Approximate values: calculated results with some random noise added.

Density functional theory with approximate HSE06 puts the binding energy for neutral pair from neutral constituents (energy released on pairing) for Al on Zr's site next to Al on Zr's site in HfZrO4 (Pc, an ordered alloy) (remark: the host may rearrange around Al_Zr–Al_Zr(0)) at about 1.10 eV.
System: the O_N-H_i associate in hexagonal BN; functional: approximate HSE06; binding energy for neutral pair from neutral constituents (energy released on pairing): about 4.50 eV.
The approximate HSE06 result for the binding energy for neutral pair from neutral constituents (energy released on pairing) of the Sr_La-v_O associate in rhombohedral LaAlO3 is 4.28 eV.
We report the approximate HSE06 binding energy for neutral pair from neutral constituents (energy released on pairing) for the v_O-H_i associate in anatase (TiO2) (remark: the atom fills the vacancy) as about 0.5 eV.
The approximate HSE06 functional places the binding energy for neutral pair from neutral constituents (energy released on pairing) for Ca on Ga's site next to Fe on Ga's site in wurtzite GaN (P63mc) at 0.38 eV.
Method: approximate HSE06; property: binding energy for neutral pair from neutral constituents (energy released on pairing); structure: In on Ga's site next to S on As's site in zinc-blende GaAs (F-43m); value: 0.25 eV.
The approximate HSE06 result for the binding energy for neutral pair from neutral constituents (energy released on pairing) of the Al_Ga-Mg_Zn associate in InGaZnO4 (P2/m, an ordered alloy) is 0.07 eV.
Within approximate HSE06, the binding energy for neutral pair from neutral constituents (energy released on pairing) for the Cl_S-v_S associate in zinc-blende ZnS (F-43m) (remark: the host may rearrange around Cl_S–v_S(0)) comes to 1.19 eV.
For reference, the approximate HSE06 binding energy for neutral pair from neutral constituents (energy released on pairing) for the Te_Sb-v_Ga associate in zinc-blende GaSb is 1.29 eV.
Property: binding energy for neutral pair from neutral constituents (energy released on pairing); system: the O_N-O_N associate in sinoite (Si2N2O) (remark: the host may rearrange around O_N–O_N(0)); approximate HSE06 value: 2.2 eV.
At the approximate HSE06 level, the binding energy for neutral pair from neutral constituents (energy released on pairing) for the In_Si-O_i associate in diamond cubic Si (Fd-3m) is 0.21 eV.
The binding energy for neutral pair from neutral constituents (energy released on pairing) that approximate HSE06 assigns to the Ga_Si-Sb_Si associate in zinc-blende Si0.5Ge0.5 (F-43m, an ordered alloy) is 1.69 eV.
Applied to C on Si's site next to interstitial H in α-quartz SiO2 (P3221), approximate HSE06 gives the binding energy for neutral pair from neutral constituents (energy released on pairing) as 2.05 eV.
